Machine-learning estimates, not calculations

Q: What does ML-predicted r2SCAN+rVV10 give for P-31m Ta2N(10-10) on Fd-3m ZrW2(110)?
A: The work of interfacial separation is 4.8 J/m2.